Estimated by a model fitted to DFT

ScPd3 (111)/As (0001) interface | ML-r2SCAN+rVV10 | work of separation: 1.7 J/m²